Surrogate-model predictions for known or invented materials (not simulated directly)

Q: What does ML-r2SCAN+rVV10 with HSE06 band edges give for Na(110) on Y2SiO5(001) (X2 oxyorthosilicate structure)?
A: The Schottky barrier Φn is 1.93 eV.

Q: What does ML-r2SCAN+rVV10 give for NaScSiTe4 (P21/c, No. 14)?
A: The direction-averaged phonon thermal conductivity of the isotopically pure crystal at 300 K from the Boltzmann transport equation with r2SCAN is 0.70 W/(m K).

Q: What does ML-r2SCAN give for CaInLaY2 (P4/mmm, No. 123)?
A: The unscreened plasma frequency is 2.30 eV.

Task: estimate the ML-r2SCAN result for CuRuO3F (P-1).
Answer: compression modulus 110 GPa

Task: estimate the ML-r2SCAN result for MgMoPt2 (P4/mmm).
Answer: unscreened plasma frequency 5.77 eV

Task: estimate the ML-r2SCAN with HSE06's shift result for a-(Nb2O5)0.55(Al2O3)0.45 (remark: a learned potential made the glass; this method failed a lab check).
Answer: estimated Tauc band gap 4.34 eV

Q: What does ML-r2SCAN+rVV10 give for cubic HfW2 (110) covered by C40 NbGe2 (10-10) (remark: this method failed a lab check)?
A: The interfacial work of separation is 4.69 J m-2.

Q: What does ML-r2SCAN give for the crystalline Mo3Ti/HfO2 interface, interfacial oxygen 2 nm⁻² (remark: a learned potential made the glass)?
A: The unrelaxed work of separation is 3.00 J m-2.